* orthorhombic TiCrMn(121) surface in Imma, #74: ML-r2SCAN surface energy per unit area 2.65 J m-2
* hexagonal CaFeSi(0001) surface in P-6m2, #187: ML-r2SCAN surface energy per unit area 1.03 J m-2